Surrogate-model predictions

{"compound": "Im-3m Li(100) on F-43m AlSb(110)", "method": "ML-r2SCAN+rVV10", "remark": "this method failed a lab check: work of separation", "separation work [J/m²]": 1.5}
{"compound": "LaRh2(111) (Fd-3m) on a CuNbO3(021) (C2/m) substrate", "method": "ML-r2SCAN+rVV10", "remark": "this method failed a lab check: work of separation", "separation work [J/m²]": 2}